Please note that all values here are machine-learned estimates of the indicated method's results, not actual calculations or measurements. Some random noise has been added.

The ML-estimated r2SCAN value of the interfacial work of separation for the Ir(111)/rutile-type TiO2(101) junction incorporating 2.0e14 atoms/cm² of C (remark: not checked against measurements) is 0.7 J/m2.
ML-estimated HSE06 puts the incremental interstitial binding energy for the complex formed when Cl at an interstitial site joins a vacant site bordered by three Mg in substitutional positions in germanium (remark: all defects neutral) at 4.12 eV.
The predicted segregation energy per atom (most stable interface position minus a position inside the semiconductor) for one B atom in place of a host Ge atom at the Ge(110) face beneath a layer of Li (remark: an idealized interface), using ML-estimated r2SCAN, is -0.9 eV.
For a single Se atom replacing Si at the interface between HfGe and SiGe(001) (remark: an idealized interface), the interfacial segregation energy (energy at the preferred interface site, taking the semiconductor interior as zero) at the ML-estimated r2SCAN level of theory is -2.39 eV.
